These calculated values have been blurred a little, so none is exact

We ran approximate HSE06 on a nearest-neighbor pair of a hydrogen interstitial and carbon substituting for oxygen in baddeleyite-type HfO2 and found that its ε(+1/-1) referenced to the valence band edge is 2.25 eV.